| crystal | space group | functional | remark | result |
|---|---|---|---|---|
| SrPuO4 | C2/m | ML-PBEsol+U | - | low-frequency dielectric constant 19.2 |
| CaAlNTe | P63 | ML-r²SCAN | - | predicted VBM–CBM gap 2.58 eV |
| bilayer CaNbBr6 | - | ML-r2SCAN+rVV10 | this method failed a lab check | separation work 0.206 J/m^2 |
| CaPtO3 (110) deposited on PbSe (110) | - | ML-r2SCAN+rVV10 | this method failed a lab check | interface separation energy 1.50 J/m^2 |